Surrogate-model predictions

At the ML-estimated HSE06 level, a pair made of a molybdenum atom occupying a boron lattice site and a chlorine atom occupying a nitrogen lattice site in hexagonal BN (remark: shallow levels aren't counted) shows a (2+/+) level's depth below the conduction band minimum of 3.78 eV.
According to ML-predicted HSE06, a pair made of a calcium atom occupying a gallium lattice site and a carbon atom occupying a nitrogen lattice site in GaN has an E_b for C_N^{0} + Ca_Ga^{0} → (C_N-Ca_Ga)^{0} (isolated defects minus complex) of 0.76 eV.
At the ML-estimated HSE06 level, a pair made of an iron atom occupying an aluminum lattice site and an iron atom occupying an aluminum lattice site in AlN shows an E_b for Fe_Al^{-} + Fe_Al^{0} → (Fe_Al-Fe_Al)^{-} (isolated defects minus complex) of 0.28 eV.
According to estimated HSE06, a pair made of hydrogen in an interstitial position and fluorine in an interstitial position in GaAs has an E_b for Fermi level at the conduction band minimum (isolated defects minus complex) of 0.07 eV.
At the ML-predicted r2SCAN level, diffusion of interstitial chromium in 3C-SiC (triply positive) shows a migration barrier of 3.24 eV.
At the estimated HSE06 level, Lu on Si's site next to interstitial Cl in diamond cubic Si in Fd-3m shows an E_b for Lu_Si^{-} + Cl_i^{+} → (Lu_Si-Cl_i)^{0} (isolated defects minus complex) of 1.05 eV.
At the ML-r2SCAN level, Mo migration by the vacancy mechanism in NiSi2 in Fm-3m (fluorite-type, on Si's site, paired with a vacancy of Si) shows a migration barrier of 1.93 eV.
According to ML-HSE06, a pair made of lithium in an interstitial position and a germanium atom occupying a zinc lattice site in ZnTe has an E_b for neutral pair from neutral constituents (isolated defects minus complex) of 0.23 eV.
At the ML-predicted r2SCAN level, diffusion of interstitial iodine in zinc-blende BAs (singly positive) shows a migration barrier of 1.92 eV.
At the estimated HSE06 level, a pair made of a tantalum atom occupying a zirconium lattice site and an indium atom occupying a zirconium lattice site in ZrSiO4 in I41/amd, No. 141 shows an E_b for In_Zr^{0} + Ta_Zr^{+} → (In_Zr-Ta_Zr)^{+} (isolated defects minus complex) of 0.06 eV.
According to surrogate HSE06, a pair made of a nitrogen atom occupying an oxygen lattice site and a magnesium atom occupying a tin lattice site in alpha-SnO in P4/nmm, No. 129 has an E_b for neutral pair from neutral constituents (isolated defects minus complex) of 0.11 eV.
At the ML-HSE06 level, a pair made of a tungsten atom occupying an indium lattice site and an arsenic atom occupying an oxygen lattice site in InGaZnO4 in P2/m, No. 10 (compositionally ordered alloy) shows an E_b for As_O^{5+} + W_In^{3+} → (As_O-W_In)^{8+} (isolated defects minus complex) of -2.86 eV.
According to ML-estimated HSE06, diffusion of interstitial boron in α-quartz GeO2 (singly negative) has a migration barrier of 2.23 eV.
At the ML-estimated HSE06 level, a pair made of a manganese atom occupying an aluminum lattice site and an indium atom occupying an aluminum lattice site in α-Al2O3 shows an E_b for In_Al^{0} + Mn_Al^{-} → (In_Al-Mn_Al)^{-} (isolated defects minus complex) of 0.07 eV.
According to estimated r2SCAN, diffusion of interstitial chromium in α-quartz SiO2 (singly positive) has a migration barrier of 0.33 eV.
At the ML-estimated HSE06 level, a pair made of a zirconium atom occupying an indium lattice site and a beryllium atom occupying an indium lattice site in bixbyite In2O3 (remark: shallow levels aren't counted) shows a (2+/+) level's depth below the conduction band minimum of 2.01 eV.
At the ML-HSE06 level, a pair made of copper in an interstitial position and an aluminum atom occupying a titanium lattice site in anatase TiO2 shows an E_b for Fermi level at the conduction band minimum (isolated defects minus complex) of 0.35 eV.
According to ML-HSE06, a pair made of a carbon atom occupying a lanthanum lattice site and a carbon atom occupying a lanthanum lattice site in A-La2O3 has an E_b for Fermi level at the conduction band minimum (isolated defects minus complex) of -1.85 eV.
According to estimated HSE06, Mn migration by the interstitial mechanism in GaP in F-43m (zinc-blende, charge +1) has a migration barrier of 0.58 eV.
At the surrogate HSE06 level, a pair made of a nickel atom occupying a hafnium lattice site and a sodium atom occupying a hafnium lattice site in HfO2 in Pca21, No. 29 shows an E_b for Na_Hf^{3-} + Ni_Hf^{2-} → (Na_Hf-Ni_Hf)^{5-} (isolated defects minus complex) of -0.59 eV.
According to surrogate HSE06, a pair made of a nitrogen atom occupying a sulfur lattice site and an arsenic atom occupying a sulfur lattice site in tungstenite (WS2) in P63/mmc, No. 194 (remark: shallow levels aren't counted) has a (0/-) level relative to the valence band maximum of 0.47 eV.
At the ML-predicted HSE06 level, diffusion of interstitial platinum in monoclinic ZrO2 (net charge +4) shows a migration barrier of 3.35 eV.
According to ML-HSE06, a vacancy of Si next to interstitial Cr in Si2N2O in Cmc21 (remark: shallow levels aren't counted) has a (2-/3-) level's depth below the conduction band minimum of 1.48 eV.
At the ML-HSE06 level, a pair made of interstitial zinc and interstitial zinc in ZnO (remark: shallow levels aren't counted) shows a (4+/2+) level relative to the valence band maximum of 1.99 eV.